Machine-learning estimates, not calculations

crystal, theory, remark, W_sep [J m⁻²]
orthorhombic BaZnOS (010) on tetragonal PbTiO3 (100), ML-estimated r2SCAN+rVV10, -, 0.68
Ta (110)/Ni2B (101) (CuAl2 type) interface, ML-estimated r2SCAN+rVV10, "this method has passed no lab check, and failed one on pairs that react", 4.93
cubic ZrN (100) on CsCl-type TiRe (100), ML-estimated r2SCAN+rVV10, -, 6.36
Pnma MgB4(100) on Pnma GeSe(100), ML-estimated r2SCAN+rVV10, -, 0.56
hexagonal CaAgP (10-10) on cubic CuBr (111)A, ML-estimated r2SCAN+rVV10, -, 1.81
HfO2 (001) [Pbca] on zinc-blende BN (100), ML-estimated r2SCAN+rVV10, -, 4.49
P6/mmm YSi2(11-20) on Pm-3m FeCo(110), ML-estimated r2SCAN+rVV10, -, 3.18
P63/mmc Tc(0001) on P63/mmc ScTe(10-10), ML-estimated r2SCAN+rVV10, -, 1.54
Pm-3m NbIr3(100) on Fd-3m YRh2(110), ML-estimated r2SCAN+rVV10, -, 4.47
tetragonal Ba4Sb2O (001) on t-ZrO2 (001), ML-estimated r2SCAN+rVV10, -, 0.74
Pm-3m Cu3Au(110) on Pbcn CaNb2O6(100), ML-estimated r2SCAN+rVV10, this method failed a lab check: work of separation, 0.47
B2 TmTl (100) on cubic Si (110), ML-estimated r2SCAN+rVV10, this method failed a lab check: work of separation, 3.12
CsCl-type TbMg (111) on TaN (11-20) [P-62m], ML-estimated r2SCAN+rVV10, -, 2.83
I41md NbP(001) on I41/a CaMoO4(001), ML-estimated r2SCAN+rVV10, this method failed a lab check: work of separation, 2.15
rhombohedral Ni3C (01-12) on monoclinic Pd5B2 (100), ML-estimated r2SCAN+rVV10, -, 3.69
α-Ti3SiC2 (0001) on hexagonal AlB2 (0001), ML-estimated r2SCAN+rVV10, -, 7.13
hexagonal Ti2GaC (0001) on B2 ThTe (111), ML-estimated r2SCAN+rVV10, -, 2.68
Ir (111)/Al2O3 (0001) (corundum structure) interface, ML-estimated r2SCAN+rVV10, this method failed a lab check: a work of adhesion's change between two substrates, 1.05
bct In (110) on rhombohedral PdCoO2 (01-15), ML-estimated r2SCAN+rVV10, -, 2.58
A15 Nb3Au (110) on tetragonal XeIF7 (001), ML-estimated r2SCAN+rVV10, this method failed a lab check: work of separation, 4.83
tetragonal MnIr (112) on cubic TmMg (100), ML-estimated r2SCAN+rVV10, -, 3.57
cubic NaF (100) on cubic SrTiO3 (100), ML-estimated r2SCAN+rVV10, -, 0.72
hexagonal Mg (0001) on tetragonal CrO2 (101), ML-estimated r2SCAN+rVV10, -, 2.72
cubic ZrMo2 (110) on orthorhombic CoB (001), ML-estimated r2SCAN+rVV10, -, 4.81